Within ML-HSE06+SOC, In0.5625Al0.3125Ga0.125As/In0.5Ga0.5As on InP(001) (remark: this method failed a lab check) is found to have a band offset CBM(second layer) − CBM(first layer) of -0.27 eV.
the interface of Si0.46875Ge0.40625Sn0.125 with Ge1−xSnx (x = 0.03125), strained to Si (001) was studied in ML-HSE06+SOC (remark: this method failed a lab check), where its band offset CBM(second layer) − CBM(first layer) equals 0.23 eV.
Within ML-HSE06+SOC, the interface of In0.75Ga0.25As0.4375P0.5625 with AlAs, strained to In0.5Ga0.5P (001) (remark: this method failed a lab check) is found to have a band offset CBM(second layer) − CBM(first layer) of 0.39 eV.
Within ML-HSE06+SOC, the interface of In0.8125Al0.125Ga0.0625As with InxGa1−xAs (x = 0.6875), strained to InP (001) (remark: this method failed a lab check) is found to have a band offset CBM(second layer) − CBM(first layer) of -0.12 eV.
the interface of GaAs0.125P0.625Sb0.25 with Al0.6875Ga0.3125As0.5625P0.4375, strained to GaAs (110) was studied in ML-HSE06+SOC (remark: this method failed a lab check), where its band offset CBM(second layer) − CBM(first layer) equals -0.16 eV.
the interface of InxAl1−xAs (x = 0.5625) with AlAs1−xSbx (x = 0.875), strained to In0.625Al0.375As (001) was studied in ML-HSE06+SOC (remark: this method failed a lab check), where its band offset CBM(second layer) − CBM(first layer) equals 0.57 eV.
the interface of In0.125Al0.6875Ga0.1875P0.625Sb0.375 with InxAl1−xAs (x = 0.75), strained to Al0.25Ga0.75As (001) was studied in ML-HSE06+SOC (remark: this method failed a lab check), where its band offset CBM(second layer) − CBM(first layer) equals -0.38 eV.
the interface of ZnxCd1−xTe (x = 0.3125) with HgxMg1−xTe (x = 0.5625), strained to CdTe (001) was studied in ML-HSE06+SOC (remark: this method failed a lab check), where its band offset CBM(second layer) − CBM(first layer) equals -0.38 eV.
the interface of InxGa1−xAs (x = 0.3125) with ZnxMg1−xSe (x = 0.125), strained to Al0.25Ga0.75As (001) was studied in ML-HSE06+SOC (remark: this method failed a lab check), where its band offset CBM(second layer) − CBM(first layer) equals 0.66 eV.
Within ML-HSE06+SOC, the interface of GaP1−xSbx (x = 0.75) with In0.6875Al0.3125As0.125P0.875, strained to InP (001) (remark: this method failed a lab check) is found to have a band offset CBM(second layer) − CBM(first layer) of -0.09 eV.
In0.6875Al0.1875Ga0.125As/Zn0.3125Cd0.625Mg0.0625S0.6875Se0.3125 on InP(001) was studied in ML-HSE06+SOC (remark: this method failed a lab check), where its band offset CBM(second layer) − CBM(first layer) equals 0.13 eV.
Within ML-HSE06+SOC, the interface of InxGa1−xAs (x = 0.5) with InxAl1−xP (x = 0.0625), strained to Ge (110) (remark: this method failed a lab check) is found to have a band offset CBM(second layer) − CBM(first layer) of 0.18 eV.
the interface of GaAs with InxAl1−xP (x = 0.375), strained to Al0.5625Ga0.4375As (001) was studied in ML-HSE06+SOC (remark: this method failed a lab check), where its band offset CBM(second layer) − CBM(first layer) equals 0.05 eV.
the interface of Si1−xGex (x = 0.28125) with Si1−xSnx (x = 0.125), strained to Si (001) was studied in ML-HSE06+SOC (remark: this method failed a lab check), where its band offset CBM(second layer) − CBM(first layer) equals -0.13 eV.
Within ML-HSE06+SOC, the interface of AlxGa1−xAs (x = 0.75) with In0.5Al0.125Ga0.375P, strained to GaAs (001) (remark: this method failed a lab check) is found to have a band offset CBM(second layer) − CBM(first layer) of -0.01 eV.
the interface of In0.4375Ga0.5625As0.625P0.375 with InAs1−xPx (x = 0.875), strained to GaAs (001) was studied in ML-HSE06+SOC (remark: this method failed a lab check), where its band offset CBM(second layer) − CBM(first layer) equals -0.07 eV.